Predictions of a model fitted to DFT for materials that may not exist (not calculations)

With ML-DFT-HSE06, we obtain for neodymium indium oxide perovskite(001) surface (from the bulk band edges) (remark: 4f levels left out) an ionisation energy of 6.37 eV.
Calculations on Bi2TeS2(10-14) surface (R-3m, rhombohedral) (from the bulk band edges) with ML-DFT-HSE06 yield an ionisation energy of 5.56 eV.
With ML-DFT-r2SCAN, we obtain for Ba3LuCl3F6(11-20) surface (P63/m, hexagonal) (from the bulk band edges) an ionisation energy of 6.90 eV.
Calculations on the (21-30) surface of Tm2S3 (P-62m) (from the bulk band edges) with ML-DFT-r2SCAN (remark: 4f levels left out) yield an ionisation energy of 5.38 eV.
With ML-DFT-HSE06, we obtain for a (001)-oriented surface of rubidium yttrium indium oxide (Rb3Y2InO6) (C2/m, monoclinic) (from the bulk band edges) an ionisation energy of 2.23 eV.
With ML-DFT-r2SCAN, we obtain for a (120)-oriented surface of gallium aluminum nitride (GaAl3N4) (Pmn21, orthorhombic) (from the bulk band edges) an ionisation energy of 6.23 eV.
Calculations on SrCuSbOSe2(10-1) surface (P21/m, monoclinic) (from the bulk band edges) with ML-DFT-HSE06 yield an ionisation energy of 5.00 eV.
With ML-DFT-HSE06, we obtain for K3La6ScAs2O16(001) surface (Cmme, orthorhombic) (from the bulk band edges) an ionisation energy of 3.88 eV.
Calculations on the (20-21) surface of Li3Fe(O2)3 (P6322) (from the bulk band edges) with ML-DFT-r2SCAN yield an ionisation energy of 5.75 eV.
With ML-DFT-HSE06, we obtain for Sr3Ga2As2S2(11-20) surface (R-3m, rhombohedral) (from the bulk band edges) an ionisation energy of 3.30 eV.
With ML-r²SCAN+rVV10, we obtain for a (0001)-oriented surface of indium thallium sulfide (InTlS3) (P-31m, trigonal) (from the bulk band edges) an ionisation energy of 6.78 eV.
With ML-DFT-r2SCAN, we obtain for the (010) surface of BiInSe3 (Cmc21) (from the bulk band edges) an ionisation energy of 5.95 eV.
Calculations on NaCaP3O9(001) surface (P-1, triclinic) (from the bulk band edges) with ML-r²SCAN+U yield an ionisation energy of 8.24 eV.
With ML-r²SCAN+rVV10, we obtain for the (0001) surface of Y2Se3 (R-3m) (from the bulk band edges) an ionisation energy of 6.70 eV.
Calculations on a (010)-oriented surface of barium monofluorophosphate (BaPO3F) (P21/c, monoclinic) (from the bulk band edges) with ML-DFT-r2SCAN yield an ionisation energy of 7.20 eV.
With ML-DFT-HSE06, we obtain for the (110) surface of Na6NiF8 (Fm-3m) (from the bulk band edges) an ionisation energy of 7.19 eV.
Calculations on a (01-12)-oriented surface of lutetium indium oxide (LuInO3) (R-3, rhombohedral) (from the bulk band edges) with ML-DFT-r2SCAN yield an ionisation energy of 5.87 eV.
With ML-DFT-HSE06, we obtain for the (102) surface of Li2LaGdF8 (I-4) (from the bulk band edges) an ionisation energy of 9.97 eV.
Calculations on a (10-1)-oriented surface of rubidium trifluoromanganate (RbMnF3) (C2/m, monoclinic) (from the bulk band edges) with ML-DFT-HSE06 yield an ionisation energy of 5.85 eV.
Calculations on Th4Te3Se4S(001) surface (P21, monoclinic) (from the bulk band edges) with ML-DFT-r2SCAN yield an ionisation energy of 5.40 eV.
With ML-DFT-r2SCAN, we obtain for a (013)-oriented surface of lanthanum bismuth indium oxide (La2BiInO7) (Imma, orthorhombic) (from the bulk band edges) an ionisation energy of 6.04 eV.
With ML-DFT-r2SCAN, we obtain for a (110)-oriented surface of lutetium magnesium oxide (Lu2MgO4) (Fd-3m, cubic) (from the bulk band edges) an ionisation energy of 5.38 eV.
With ML-DFT-HSE06, we obtain for the (001) surface of BaPdF5 (P-1) (from the bulk band edges) an ionisation energy of 8.23 eV.
Calculations on Cs2GdCd2Ag3Te6(110) surface (P4/nmm, tetragonal) (from the bulk band edges) with ML-r²SCAN+rVV10 yield an ionisation energy of 4.49 eV.